# Neural-network predictions for materials that may not exist (not calculations)

monoclinic SrBi$_2$O$_4$ (100)/rhombohedral Ba$_3$As$_2$O$_8$ (0001) stack | ML-r2SCAN+rVV10 with HSE06 band edges | valence offset (film less substrate): 0.97 eV